Values estimated by a neural network for real and hypothetical materials:

ML-r2SCAN+rVV10 with HSE06 band edges gives monolayer MoS2 on Sb(0001) (remark: this method failed a lab check) an E_c − E_F at the interface of 0.21 eV. ML-r2SCAN+rVV10 with HSE06 band edges predicts that F on Se's site in Re3HSe4 [P-1] (remark: further charges may be stable) has a (1+/0) donor level above the valence band of 1.02 eV. ML-r2SCAN meta-GGA predicts that the (130) surface of NiHf5Si4 [P4/m, No. 83] has a work function Φ of 4.09 eV. ML-r2SCAN meta-GGA predicts that TbAl3S6 [R3, No. 146] has a clamped-ion dielectric permittivity ε(∞) of 6.52. ML-r2SCAN+rVV10 with HSE06 band edges gives R-3m CdCl2(0001) on a F-43m GaSb(100) substrate, fit 2 a valence band discontinuity ΔE_v (positive if higher in CdCl2) of -4.47 eV. ML-r2SCAN+rVV10 with HSE06 band edges predicts that the interface between V(110) and Li2SiO3(100) has an E_c − E_F at the interface of 1.98 eV. ML-r2SCAN+rVV10 with HSE06 band edges gives P63mc ZnS(0001)A [4H polytype] on an I4/mmm KAgO(101) substrate a valence band discontinuity ΔE_v (positive if higher in ZnS) of -0.74 eV. ML-r2SCAN meta-GGA gives Fe–La–B amorphous alloy (73 at.% Fe, 4 at.% La and 23 at.% B) (remark: a learned potential made the glass) a density (d) of 7.14 g/cm^3. ML-r2SCAN+rVV10 gives Bi10Li3Sr3Ba6Se28 [R-3m, No. 166] a shear modulus of 20.2 GPa. ML-r2SCAN meta-GGA gives a neutral Si-site vacancy (V_Si) in PtSrSi2 [R-3m, No. 166] (in the silicon-rich limit) a ΔE_f of 1.58 eV. ML-r2SCAN+rVV10 with HSE06 band edges predicts that the interface between Cu(111) and AlF3(01−12) has an E_c − E_F at the interface of 2.03 eV. ML-r2SCAN+rVV10 with HSE06 band edges predicts that WSe2 monolayer contacted by CoSi2(110) (remark: this method failed a lab check) has an E_c − E_F at the interface of 0.86 eV. ML-r2SCAN meta-GGA gives CaSi3Mo3Pd3 [Pnma] a bulk modulus of 170 GPa. ML-r2SCAN meta-GGA predicts that Ta2SrSi4O14 [Pc, No. 7] has an effective mass (holes) of 5.7 m0. ML-r2SCAN meta-GGA gives a neutral Si vacancy in Ni2SiO4 [Cmc21] (Si-rich) a ΔE_f of 11.40 eV. ML-r2SCAN meta-GGA gives Zr2MgO5 [Cmcm, No. 63] a high-frequency dielectric constant ε_∞ (r2SCAN) of 3.69.